Surrogate-model predictions:

Calculations on NbTi3Hf2N6 (C2/m) with ML-r²SCAN yield a plasma energy of 6.18 eV.
Calculations on amorphous lanthanum niobium zirconium hafnium oxide (Nb/(La+Nb+Zr+Hf) = 0.3, Zr/(La+Nb+Zr+Hf) = 0.19, Hf/(La+Nb+Zr+Hf) = 0.06) with ML-r²SCAN (remark: a learned potential made the glass) yield a static relative permittivity εr of 23.4.